# Estimates from a network trained on simulations for materials that may not exist (not first-principles results)

compound	space group	method	result
Nb2Ir6O7F13	P3m1	ML-DFT-HSE06	predicted band gap 0.06 eV
Ba₂SnTe₂F₂	P-4m2	ML-r2SCAN+rVV10	hole effective mass 0.66 m_e